ML-r2SCAN+rVV10 gives amorphous B46La39Ca15 oxide (remark: a learned potential made the glass) a formation energy of -3.25 eV/atom. ML-r2SCAN+rVV10 predicts that amorphous Sc–Zr–B–O–N (23.4 at.% Sc, 11.9 at.% Zr, 7.2 at.% B, 33.4 at.% O and 24.2 at.% N) (remark: a learned potential made the glass) has a formation energy of -2.71 eV/atom.